Machine-learning estimates, not calculations

crystal & method & remark & W$_{sep}$ [J m⁻²] \\
\hline
Na (110) (Im$\bar{3}$m)/As$_2$S$_3$ (010) (P2$_1$/c) junction & ML-estimated r2SCAN+rVV10 & this method failed a lab check: work of separation & 1.6 \\
Mn$_2$Au (001) (I4/mmm)/VRh$_3$ (100) (Pm$\bar{3}$m) junction & ML-estimated r2SCAN+rVV10 & - & 4.2 \\
MgCO$_3$ (10$\bar{1}$4) (R$\bar{3}$c)/CuI (11$\bar{2}$0) (P6$_3$mc) junction & ML-estimated r2SCAN+rVV10 & - & 0.2 \\
Sb$_2$Se$_3$ (100) (Pnma)/NaErS$_2$ (10$\bar{1}$4) (R$\bar{3}$m) junction & ML-estimated r2SCAN+rVV10 & - & 0.3 \\